{"formula": "amorphous In88Mg8W4 oxide", "xc": "ML-r2SCAN+rVV10", "remark": "a learned potential made the glass", "Young's modulus [GPa]": 107}
{"formula": "tetragonal Rb4Tl2In2BiAs3", "sg": "No. 122", "case": "(1 1 0) facet", "xc": "ML-r2SCAN+rVV10", "surface energy [J/m²]": 0.38}
{"formula": "GaN channel with a Ho0.8Al0.2O1.29N0.14 dielectric", "xc": "ML-r2SCAN with hybrid band edges", "remark": "a learned potential made the glass; this method failed a lab check; 4f levels left out", "electron barrier [eV]": 1.47}
{"formula": "orthorhombic ZnCd2", "sg": "No. 74", "case": "(1 1 0) facet", "xc": "ML-r²SCAN", "surface energy [J/m²]": 0.50}
{"formula": "tetragonal Cs3CaN5O15", "sg": "No. 123", "case": "(1 1 0) facet, from the bulk band edges", "xc": "ML-HSE", "ionization potential [eV]": 7.07}
{"formula": "tetragonal Fe12SnTePt8Au2", "sg": "No. 129", "xc": "ML-r²SCAN", "estimated band gap [eV]": 0.00}
{"formula": "Ta solute in Rh at 850 K", "xc": "ML-r²SCAN", "free energy of segregation to grain boundaries [eV]": -0.18}
{"formula": "rhombohedral GaSiTe3", "sg": "No. 148", "xc": "ML-r2SCAN+rVV10", "mean electron effective mass [electron masses]": 0.243}
{"formula": "Ag4Cd3Sn2Se9", "sg": "P1", "xc": "ML-r²SCAN", "remark": "without LO-TO splitting", "highest zone-center phonon frequency [cm⁻¹]": 232}
{"formula": "orthorhombic Mg3Tl21Zn2Rh11", "sg": "No. 65", "xc": "ML-r²SCAN", "plasma frequency [eV]": 2.53}
{"formula": "RbMnF3(110)/tetragonal ZrO2(001)", "xc": "ML-r2SCAN+rVV10 with HSE06 band edges", "valence offset (film less substrate) [eV]": 0.96}
{"formula": "amorphous Sc44Sn13Ga28Te15", "xc": "ML-r2SCAN+rVV10", "remark": "a learned potential made the glass", "density [g/cm³]": 5.13}
{"formula": "orthorhombic MgHfN2", "sg": "No. 62", "xc": "ML-r²SCAN", "static dielectric constant": 18.5}
{"formula": "BaCCl6", "sg": "C2/c", "case": "at 300 K", "xc": "ML-r2SCAN+rVV10", "isotopically pure lattice thermal conductivity [W/(m K)]": 0.57}
{"formula": "amorphous Na53Bi47 oxide", "xc": "ML-r2SCAN+rVV10", "remark": "a learned potential made the glass", "density [g/cm³]": 6.22}
{"formula": "rhombohedral SbBO3", "sg": "No. 148", "xc": "ML-HSE", "electronic permittivity": 3.41}